According to ML-r2SCAN, a neutral tellurium vacancy defect in MgCd2ZnTe4 [I-4] (Te-rich conditions) has a defect formation energy of 3.04 eV.
According to ML-r²SCAN+rVV10 with HSE06 band edges, fluorite CaF2(111) on a monoclinic Lu2SiO5(10-1) substrate has a valence offset (film less substrate) of -2.35 eV.